Surrogate-model predictions

theta-Al2O3, nearest-neighbour configuration of Sn at a site normally held by Al and the Ta-on-Al substitution; surrogate HSE06; binding energy for all-neutral constituents: 1.32 eV
HfSiO4 (I41/amd), Sr on Hf's site next to a vacancy of Si; ML-HSE06; fixed-charge binding energy (q = 0): 2.09 eV
bixbyite In2O3, Fe on In's site next to Hf on In's site; ML-estimated HSE06; E_B (neutral): 0.65 eV
zinc-blende GaP, nearest-neighbour pair of Ta occupying one Ga site and one Be atom in place of a host Ga atom; surrogate HSE06 (remark: shallow levels aren't counted); location of ε(0/-1) above the valence band edge: 1.62 eV